Surrogate-model predictions

1. monoclinic HfO2 (P21/c), Nb on Hf's site next to W on Hf's site: ML-estimated HSE06 pairing energy ((Nb_Hf–W_Hf)^{•••} formed from Nb_Hf^{•} + W_Hf^{••}, positive = bound) -0.23 eV